A fitted model's guesses

With ML-HSE06, we obtain for magnesium substituting for indium (MgIn) in InAlN₂ (space group #33) (remark: further charges may be stable) a transition level ε(0/-1) measured from the VBM of 0.45 eV. With ML-r2SCAN with HSE06 band edges, we obtain for beryllium substituting for boron (BeB) in SnB₄O₇ (space group #31) (remark: further charges may be stable) a transition level ε(0/-1) measured from the VBM of 0.89 eV.